Learned estimates of DFT results for real and hypothetical materials (not simulated directly).

With ML-r²SCAN, we obtain for an amorphous SiO2/HfO2 gate stack with 10.9×10¹⁴ cations/cm² in its 50% Mg–50% V oxide dipole layer (remark: a learned potential made the glass; this method failed a lab check; the HfO2 is largely crystalline) a gate threshold voltage shift of -0.202 V. Calculations on an amorphous SiO2/HfO2 gate stack with 10.9×10¹⁴ cations/cm² in its 50% Nd–50% Sc oxide dipole layer with ML-r²SCAN (remark: a learned potential made the glass; this method failed a lab check; the HfO2 is largely crystalline) yield a gate threshold voltage shift of -0.381 V. Calculations on (La,Ca)Ox-inserted amorphous SiO2/HfO2 (inserted cations: 75% La, 25% Ca) with ML-r²SCAN (remark: a learned potential made the glass; this method failed a lab check; the HfO2 is largely crystalline) yield a gate threshold voltage shift of -0.736 V. Calculations on (Ga,Eu)Ox-inserted amorphous SiO2/HfO2 (inserted cations: 75% Ga, 25% Eu) with ML-r²SCAN (remark: a learned potential made the glass; this method failed a lab check; the HfO2 is largely crystalline) yield a gate threshold voltage shift of -0.046 V. With ML-r²SCAN, we obtain for (W,V)Ox-inserted amorphous SiO2/HfO2 (inserted cations: 75% W, 25% V) (remark: a learned potential made the glass; this method failed a lab check; the HfO2 is largely crystalline) a gate threshold voltage shift of -0.213 V. Calculations on (Ga,Pr)Ox-inserted amorphous SiO2/HfO2 (inserted cations: 50% Ga, 50% Pr) with ML-r²SCAN (remark: a learned potential made the glass; this method failed a lab check; the HfO2 is largely crystalline) yield a gate threshold voltage shift of -0.331 V. With ML-r²SCAN, we obtain for the amorphous SiO2/HfO2 interface modified by a layer of beryllium oxide (remark: a learned potential made the glass; this method failed a lab check; the HfO2 is largely crystalline) a gate threshold voltage shift of 0.054 V. Calculations on amorphous SiO2/HfO2 with an oxide layer of 75% Gd and 25% Nb with ML-r²SCAN (remark: a learned potential made the glass; this method failed a lab check; the HfO2 is largely crystalline) yield a gate threshold voltage shift of -0.305 V. Calculations on (Y,Zr)Ox-inserted amorphous SiO2/HfO2 (inserted cations: 75% Y, 25% Zr) with ML-r²SCAN (remark: a learned potential made the glass; this method failed a lab check; the HfO2 is largely crystalline) yield a gate threshold voltage shift of -0.307 V. Calculations on (La,Th)Ox-inserted amorphous SiO2/HfO2 (inserted cations: 50% La, 50% Th) with ML-r²SCAN (remark: a learned potential made the glass; this method failed a lab check; the HfO2 is largely crystalline) yield a gate threshold voltage shift of -0.515 V. With ML-r²SCAN, we obtain for amorphous SiO2/HfO2 with a dipole layer of Nb oxide (3.6×10¹⁴ cations/cm²) (remark: a learned potential made the glass; this method failed a lab check; the HfO2 is largely crystalline) a gate threshold voltage shift of -0.238 V. With ML-r²SCAN, we obtain for (Dy,Yb)Ox-inserted amorphous SiO2/HfO2 (inserted cations: 75% Dy, 25% Yb) (remark: a learned potential made the glass; this method failed a lab check; the HfO2 is largely crystalline) a gate threshold voltage shift of -0.368 V. With ML-r²SCAN, we obtain for (Ca,Sc)Ox-inserted amorphous SiO2/HfO2 (inserted cations: 50% Ca, 50% Sc) (remark: a learned potential made the glass; this method failed a lab check; the HfO2 is largely crystalline) a gate threshold voltage shift of -0.524 V. Calculations on (Y,Pm)Ox-inserted amorphous SiO2/HfO2 (inserted cations: 75% Y, 25% Pm) with ML-r²SCAN (remark: a learned potential made the glass; this method failed a lab check; the HfO2 is largely crystalline) yield a gate threshold voltage shift of -0.435 V. Calculations on amorphous SiO2/HfO2 with an oxide layer of Na with ML-r²SCAN (remark: a learned potential made the glass; this method failed a lab check; the HfO2 is largely crystalline) yield a gate threshold voltage shift of -1.634 V. With ML-r²SCAN, we obtain for (Ag,La)Ox-inserted amorphous SiO2/HfO2 (inserted cations: 50% Ag, 50% La) (remark: a learned potential made the glass; this method failed a lab check; the HfO2 is largely crystalline) a gate threshold voltage shift of -0.872 V.